Neural-network predictions for known or invented materials.

[ML-r2SCAN+rVV10] trigonal Bi3 Ga1 Te6 (space group #157), (10-10) surface plane: surface energy = 0.38 J/m²
[ML-r2SCAN] monoclinic Al2 Ge3 La2 (space group #12): bulk modulus = 68 GPa
[ML-r2SCAN] hexagonal Co5 Cu5 Pd12 Pt18 (space group #194): plasma frequency = 4.04 eV
[ML-HSE06] orthorhombic K4 O4 S1 Te1 (space group #26): estimated band gap = 3.44 eV
[ML-r2SCAN with HSE06's shift] glassy Zr0.64Al0.36O1.067N0.502 (remark: a learned potential made the glass; this method failed a lab check): estimated Tauc gap = 3.57 eV
[ML-r2SCAN] tetragonal H6 S4 Zr5 (space group #139): bulk modulus = 123 GPa
[ML-r2SCAN] HfIn on a-HfO2 (remark: a learned potential made the glass; this method failed a lab check): effective work function = 3.69 eV
[ML-PBEsol] rhombohedral As1 O2 (space group #166): shear modulus = 20.0 GPa
[ML-r2SCAN] cubic O7 Pd2 Y2 (space group #227), neutral oxygen monovacancy, oxygen chemical potential at its upper limit: formation energy = 2.55 eV
[ML-HSE06] monoclinic Ca1 Sc1 Se4 Sr2 (space group #10): estimated band gap = 0.00 eV
[ML-r2SCAN+rVV10] ZrSiTe/WSi2N4 monolayer contact: unrelaxed work of separation = 0.29 J/m²
[ML-r2SCAN] rhombohedral In2 N1 Sc2 (space group #166): resistivity at 300 K = 26.8 μΩ cm
[ML-HSE06] trigonal Al1 Cs1 O8 Se2 (space group #147): electronic permittivity = 2.54
[ML-RPBE] orthorhombic Ca2 Ir5 Zn5 (space group #47), (100) surface plane: adsorption energy of H by RPBE = -0.63 eV
[ML-r2SCAN] SrZr on a-HfO2, interfacial oxygen 7 nm⁻² (remark: a learned potential made the glass; this method failed a lab check): effective work function = 3.27 eV
[ML-r2SCAN] orthorhombic Al1 La2 Ni2 (space group #71), (011) surface plane: work function = 2.39 eV
[ML-r2SCAN] half-Heusler LiBeAs (remark: without LO-TO splitting): highest zone-center phonon frequency = 477 cm⁻¹
[ML-r2SCAN] tetragonal Mo4 Nb3 (space group #139): bulk modulus = 232 GPa
[ML-HSE06] Si2FeP (space group P2221): estimated band gap = 0.16 eV
[ML-HSE06] BaZrN2 (space group P4/nmm), La on Ba's site (remark: further charges may be stable): transition level above valence band (+1/0) = 2.09 eV
[ML-r2SCAN+rVV10] glassy 72.6ZrO2-27.4K2O (mol%) (remark: a learned potential made the glass): formation energy = -3.19 eV/atom
[ML-r2SCAN with hybrid band edges] a-Hf0.6Al0.4O1.8 on a WSe2 monolayer substrate (remark: a learned potential made the glass; this method failed a lab check): electron barrier = 1.58 eV
[ML-r2SCAN+U on a learned potential's paths] K4U3PuO12 (space group C2/m), O migration by the interstitial mechanism, charge: -2, path: the easiest: migration barrier = 1.21 eV
[ML-r2SCAN+rVV10] Pd3B(001) (Pnma)/ZrTe(11-20) (P-6m2), lattice match 3 (remark: this method failed a lab check): work of separation = 2.51 J/m²
[ML-r2SCAN] trigonal Ba5 O15 V4 (space group #164), (0001) surface plane, from the bulk band edges: ionization potential = 5.12 eV
[ML-r2SCAN] Cs2LaCdF7 (space group P-4): electronic permittivity = 2.36
[ML-r2SCAN+rVV10 with HSE06 band edges] P-3m1 BaMg2As2(0001) on I4/mmm Sr4As2O(001): valence offset (film less substrate) = 0.09 eV
[ML-r2SCAN+rVV10] ZnAl2Sb4I8 (space group P1): formation energy = -0.47 eV per atom
[ML-r2SCAN] tetragonal Ca2 O5 Y2 (space group #139): estimated band gap = 3.08 eV
[ML-r2SCAN] rhombohedral Pb1 Sc2 Se1 Te3 (space group #160): bulk modulus = 35.7 GPa
[ML-r2SCAN] trigonal La5 Ni10 Sn6 Zn4 (space group #156): estimated band gap = 0.00 eV
[an ML model of a learned potential] glassy La11As21Te36Se32: density = 5.15 g/cm³